* LiCrS<sub>3</sub> (Pnma): ML-r2SCAN meta-GGA (remark: without LO-TO splitting) maximum zone-center phonon frequency (no LO-TO splitting) 443 cm-1